Surrogate-model predictions

## dicalcium germanide (001)/RuAl<sub>2</sub>(001)
ML-estimated r²SCAN+rVV10 results
work of separation (WoS): 1.82 J/m2

## Pd<sub>2</sub>B(010)/RbDyS<sub>2</sub>(10-11)
ML-estimated r²SCAN+rVV10 results
remark: this method failed a lab check: work of separation
work of separation (WoS): 1.02 J/m2